Estimates for ideal, clean interfaces

| formula | method | remark | work of separation per unit area [J/m^2] |
|---|---|---|---|
| cubic TaIr3 (111) grown on orthorhombic RuGa2 (001) | ML-r2SCAN+rVV10 | this method failed a lab check: work of separation | 4.72 |